Task: estimate the ML model of the study of a defect (r2SCAN+rVV10, against HSE06's band edges, with one trapped carrier's self-interaction removed) result for an Al substitutional on Mg (AlMg) in Mg₃Ge₂O₉H₄ (P31m, #157) (remark: further charges may be stable).
Answer: defect formation energy for a midgap Fermi level, minimized over the allowed atomic chemical potentials 0.09 eV

Task: estimate the ML-r2SCAN+rVV10 with HSE06 band edges result for Br on Te's site in CsBeScTe3 (Cmcm) (in the growth that favours it most) (remark: further charges may be stable).
Answer: ΔHf (EF = E_VBM + Eg/2) 0.47 eV

Q: What does an ML model of the study of a defect (r2SCAN, against HSE06's band edges, with one trapped carrier's self-interaction removed) give for Li on Sn's site in Ba3SnO4 (Pmn21) (remark: further charges may be stable)?
A: The defect formation energy for a midgap Fermi level, minimized over the allowed atomic chemical potentials is 0.62 eV.

Task: estimate the ML-r2SCAN with HSE06 band edges result for a Ca self-interstitial (Caᵢ) in Ca₂CO₄ (I4/mmm, #139) (in the growth limit that most favours this defect) (remark: further charges may be stable).
Answer: ΔHf (EF = E_VBM + Eg/2) 4.97 eV

Q: What does ML-r2SCAN+rVV10 with HSE06 band edges give for a Ni substitutional on Cd (NiCd) in ordered CdTe₀.₇₅S₀.₂₅ (Pmm2, #25) (in the growth limit that most favours this defect) (remark: further charges may be stable)?
A: The ΔHf (EF = E_VBM + Eg/2) is 0.89 eV.

Task: estimate the ML model of the study of a defect (r2SCAN, against HSE06's band edges, with one trapped carrier's self-interaction removed) result for As on S's site in ZnBeS2 (R3m) (remark: further charges may be stable).
Answer: defect formation energy for a midgap Fermi level, minimized over the allowed atomic chemical potentials 0.59 eV

Task: estimate the ML-r2SCAN with HSE06 band edges result for a Sr self-interstitial (Srᵢ) in SnSr₂S₅ (P2₁2₁2, #18) (in the growth limit that most favours this defect) (remark: further charges may be stable).
Answer: ΔHf (EF = E_VBM + Eg/2) 2.55 eV

Task: estimate the ML-r2SCAN with HSE06 band edges result for a Zn substitutional on Al (ZnAl) in rock-salt AlN (in the growth limit that most favours this defect) (remark: further charges may be stable).
Answer: ΔHf (EF = E_VBM + Eg/2) 0.50 eV

Q: What does ML-r2SCAN with HSE06 band edges give for Sb vacancy in SrBiSbOSe2 (P21/m) (in the growth that favours it most) (remark: further charges may be stable)?
A: The ΔHf (EF = E_VBM + Eg/2) is 1.02 eV.

Q: What does ML-r2SCAN+rVV10 with HSE06 band edges give for Se on Mg's site in Cd3MgSe4 (P-43m) (in the growth that favours it most) (remark: further charges may be stable)?
A: The ΔHf (EF = E_VBM + Eg/2) is 1.56 eV.

Q: What does ML-r2SCAN+rVV10 with HSE06 band edges give for a Na substitutional on Cd (NaCd) in ordered Al₀.₅In₀.₅Cd₂AgS₄ (I4̄2m, #121) (in the growth limit that most favours this defect) (remark: further charges may be stable)?
A: The ΔHf (EF = E_VBM + Eg/2) is 0.57 eV.

Task: estimate the ML-r2SCAN with HSE06 band edges result for a Ga vacancy (VGa) in Ga₃MgTe₄ (P3̄m1, #164) (in the growth limit that most favours this defect) (remark: further charges may be stable).
Answer: ΔHf (EF = E_VBM + Eg/2) 0.93 eV